Estimated by a model fitted to DFT

ML-estimated HSE06 gives Cu on Zn's site next to Cu on Zn's site in wurtzite ZnO (P63mc) a binding energy for (Cu_Zn–Cu_Zn)[-] formed from Cu_Zn[0] + Cu_Zn[0] + e⁻ (positive = bound) of 0.22 eV.
ML-HSE06 predicts that interstitial Fe complexed with interstitial Co (Fe_i–Co_i) in diamond cubic silicon has a binding energy for (Co_i–Fe_i)[2+] formed from Co_i[+] + Fe_i[+] (positive = bound) of -0.18 eV.